Machine-learning estimates, not calculations

[ML-DFT-HSE06] diamond-cubic germanium in No. 227, O_i-Ni_i pair: binding energy (Fermi level at the valence band maximum, energy cost of separating the pair) = 0.37 eV
[ML-estimated DFT-HSE06] cubic yttrium sesquioxide, Ni_i-Li_Y pair: binding energy ((Li_Y–Ni_i)⁻ formed from Li_Y²⁻ + Ni_i⁺, energy cost of separating the pair) = 1.58 eV
[ML-predicted DFT-HSE06] bixbyite In2O3 in Ia-3, interstitial H next to interstitial Li: binding energy (neutral defects, energy cost of separating the pair) = -0.22 eV
[surrogate DFT-HSE06] molybdenite (moly disulfide) in No. 194, Re_Mo-Ca_Mo pair: binding energy (Fermi level at the valence band maximum, energy cost of separating the pair) = 0.5 eV
[ML-estimated DFT-HSE06] rutile titanium(IV) oxide, Si_Ti-C_O pair: binding energy ((C_O–Si_Ti)²⁺ formed from C_O²⁺ + Si_Ti⁰, energy cost of separating the pair) = 1.05 eV
[ML-DFT-HSE06] hexagonal gallium mononitride, La_Ga-Fe_Ga pair: binding energy ((Fe_Ga–La_Ga)⁻ formed from Fe_Ga⁻ + La_Ga⁰, energy cost of separating the pair) = 0.18 eV
[surrogate DFT-HSE06] wurtzite zinc monoxide in No. 186, Ba_Zn-As_O pair: binding energy ((As_O–Ba_Zn)²⁺ formed from As_O²⁺ + Ba_Zn⁰, energy cost of separating the pair) = 0.79 eV
[ML-predicted DFT-HSE06] 4H-SiC in P63mc, Cl on C's site next to La on Si's site: binding energy (neutral defects, energy cost of separating the pair) = 3.07 eV
[ML-estimated DFT-HSE06] monoclinic hafnium(IV) oxide in No. 14, Co_i-Sn_Hf pair: binding energy ((Sn_Hf–Co_i)⁻ formed from Sn_Hf⁻ + Co_i⁰, energy cost of separating the pair) = 0.72 eV
[surrogate DFT-HSE06] elemental silicon-I, Si_i-N_i pair: binding energy ((N_i–Si_i)⁺ formed from N_i⁰ + Si_i⁺, energy cost of separating the pair) = 3.5 eV
[surrogate DFT-HSE06] α-quartz silicon(IV) oxide, Cu_i-Ge_Si pair: binding energy ((Ge_Si–Cu_i)²⁺ formed from Ge_Si⁰ + Cu_i²⁺, energy cost of separating the pair) = 0.04 eV
[ML-estimated DFT-HSE06] hexagonal germanium(IV) oxide, Co_i-Al_Ge pair: binding energy (neutral defects, energy cost of separating the pair) = 4.96 eV
[estimated DFT-HSE06] h-boron nitride in No. 194, Cl_N-B_N pair: binding energy (Fermi level at the conduction band minimum, energy cost of separating the pair) = 0.99 eV
[ML-predicted DFT-HSE06] cubic diamond (carbon), Cl_i-As_C pair: binding energy ((As_C–Cl_i)²⁺ formed from As_C⁺ + Cl_i⁺, energy cost of separating the pair) = -1.17 eV
[ML-predicted DFT-HSE06] alpha-aluminum(III) oxide, Y_Al-Ga_O pair: binding energy (neutral defects, energy cost of separating the pair) = 0.59 eV
[surrogate DFT-HSE06] hafnium zirconate in No. 7, Cd_Zr-C_O pair, alloy in an ordered configuration: binding energy ((C_O–Cd_Zr)⁴⁺ formed from C_O⁶⁺ + Cd_Zr²⁻, energy cost of separating the pair) = 3.42 eV